{"compound": "Tl₂Pb₂US₆", "space_group": "C2/m", "method": "ML-r2SCAN and r2SCAN+rVV10", "electronic part of the relative permittivity (ε_el)": 7.61}
{"compound": "Cu(111) contact to 1L PbI₂", "method": "ML-r2SCAN+rVV10 with HSE06 band edges", "remark": "this method failed a lab check", "n-SBH [eV]": -0.14}
{"compound": "monoclinic ScTaO₄(010) grown on TaN(112̄0) (P6̄2m)", "method": "ML-r2SCAN+rVV10", "remark": "this method failed a lab check", "work per unit area to separate the interface into two free surfaces [J/m^2]": 1.41}
{"compound": "Pmn21 Cu2CdGeS4(110) on Pa-3 RuSe2(100), fit 2", "method": "ML-r2SCAN+rVV10 with HSE06 band edges", "valence band step from the substrate to the film [eV]": 0.27}
{"compound": "Al₂GeTe", "space_group": "P2₁/c", "system": "temperature: 300", "method": "ML-r2SCAN+rVV10", "lattice contribution to the thermal conductivity at room temperature (directional average, single isotope per element, r2SCAN + BTE) [W/mK]": 12.3}
{"compound": "NbPt2 on H-terminated diamond(111)", "method": "ML-r2SCAN with HSE06 band edges", "remark": "this method failed a lab check", "n-SBH [eV]": 4.70}
{"compound": "CrPd₁₅In₄", "space_group": "P4/mmm", "method": "ML-r²SCAN", "shear modulus [GPa]": 46.1}
{"compound": "Na₁₂Zn₂HgP₆", "space_group": "Cc", "method": "ML-r2SCAN+rVV10, quasi-harmonic to first order", "r²SCAN orientation-averaged coefficient of linear thermal expansion at room temperature [ppm/K]": 26.6}
{"compound": "TlAgO2", "space_group": "R-3m", "system": "(11-20) surface", "method": "ML-r²SCAN", "workfunction [eV]": 5.36}
{"compound": "junction between In₀.₂₅Al₀.₄₃₇₅Ga₀.₃₁₂₅N and InGaN (In content 18.75%) on Al₀.₆₂₅Ga₀.₃₇₅N(0001)", "method": "ML-HSE06 + spin-orbit coupling", "remark": "this method failed a lab check", "conduction band step from the first layer to the second layer [eV]": -0.30}
{"compound": "ordered Nd₂Se₁.₅S₁.₅", "space_group": "C2/m", "method": "ML-DD-r2SCANH with spin-orbit coupling", "remark": "4f levels left out", "predicted electronic band gap [eV]": 2.36}
{"compound": "MgSn₃S₄(211) slab", "space_group": "Pm3̄m", "method": "ML-r2SCAN+rVV10", "E_surf [J/m^2]": 0.32}
{"compound": "cubic TaC(100)/trigonal GaPO₄(0001) stack", "method": "ML-r2SCAN+rVV10 with HSE06 band edges", "remark": "this method failed a lab check", "n-SBH [eV]": 2.20}
{"compound": "face-centered tetragonal In", "system": "dilute Cu impurity", "method": "ML-r²SCAN", "solution energy E_sol (elemental solute reference) [eV]": 0.77}
{"compound": "junction between KTa₀.₇₅Nb₀.₂₅O₃ and PbTiO₃ on Sr₀.₅Pb₀.₅SnO₃(001)", "method": "an ML model of a dielectric-dependent hybrid + spin-orbit coupling", "remark": "this method failed a lab check", "valence band step from the second layer to the first layer [eV]": -0.96}
{"compound": "hexagonal K₃Sb(0001) grown on rhombohedral MoS₂(0001)", "method": "ML-r2SCAN+rVV10 with HSE06 band edges", "valence band step from the substrate to the film [eV]": 0.89}
{"compound": "Pb₄SBr₆", "space_group": "Cm", "method": "ML-HSE", "predicted electronic band gap [eV]": 2.94}
{"compound": "B8TeS7O4", "space_group": "P-31m", "system": "(11-21) surface, from the bulk band edges", "method": "ML-r²SCAN", "ionization potential (IP) [eV]": 6.15}
{"compound": "Li₄B₃Si₅", "space_group": "Cmm2", "method": "ML-r²SCAN", "ρ(300 K) [μΩ cm]": 18.7}
{"compound": "aluminum barium oxide glass (Al₀.₇₈Ba₀.₂₂O₁.₃₉)", "method": "ML-r2SCAN+rVV10", "remark": "a learned potential made the glass", "mass density [g/cm3]": 3.68}
{"compound": "Y₂MnInPt", "space_group": "P2₁/m", "method": "ML-r2SCAN, quasi-harmonic to first order", "r²SCAN orientation-averaged coefficient of linear thermal expansion at room temperature [ppm/K]": 11.5}
{"compound": "LaTaS₄", "space_group": "P4/nbm", "method": "ML-r2SCAN+rVV10", "formation energy per atom [eV/atom]": -1.60}
{"compound": "monolayer phosphorene on Sb(01-12)", "method": "ML-r2SCAN+rVV10 with HSE06 band edges", "remark": "this method failed a lab check", "n-SBH [eV]": 0.50}
{"compound": "Mn₃Be₂Bi₆O₁₇", "space_group": "P3̄m1", "method": "ML-r²SCAN", "electronic part of the relative permittivity (ε_el)": 7.02}